Machine-learning estimates, not calculations

Task: estimate the surrogate HSE06 result for an As atom occupying a Zr site paired with Ti on the Zr site in m-ZrO2 (remark: shallow levels aren't counted).
Answer: +1/-1 ionization level above the VBM 3.18 eV